Surrogate-model predictions for materials that may not exist (not first-principles results)

Within ML-r²SCAN, KLu2Te4 in R-3m, rhombohedral is found to have a predicted band gap of 0.0 eV.